Properties predicted by machine learning for materials that may not exist

When AgBi5Te8 in F-43m, cubic is calculated with ML-r²SCAN+rVV10 and r²SCAN, the largest clamped film e31f is 0.054 C/m².
When CaTi2O5 in C2, monoclinic is calculated with ML-r²SCAN shifted to the HSE06 gap, the refractive index at long wavelengths is 2.12.
When potassium hexachloropalladate(IV) in Fm-3m, cubic is calculated with ML-r²SCAN+rVV10 and r²SCAN, the electron Frohlich coupling is 2.39.
We ran ML-DD-r²SCANH on Be2Lu2O5 in Cm, monoclinic and found that its excess of the least direct gap over the band gap by DD-r2SCANH is 0.042 eV.
We ran ML-r2SCAN on NaBeAsO4 in R3, rhombohedral and found that its estimated least direct gap is 4.89 eV.
We ran ML-r2SCAN on Sr2Fe3Ge5Pd5 in P-1 and found that its mean interband ε2 from 800 to 2500 nm is 37.9.
When Cs6MnCd3Br2Cl12 in Pnma is calculated with ML-r²SCAN+U+rVV10, the net magnetic moment is 0.002 μB/atom.
When CaMn4Ga in F-43m, cubic is calculated with ML-r2SCAN, the plasmonic quality −ε1/ε2 at 633 nm is 0.19.